ML-DFT-r2SCAN predicts that BiO9RuSi3 in P-6c2, No. 188 has a predicted band gap of 0.61 eV.
ML-r2SCAN+rVV10 gives MoSi2N4 monolayer/Ag(110) a unrelaxed work of separation of 0.43 J/m².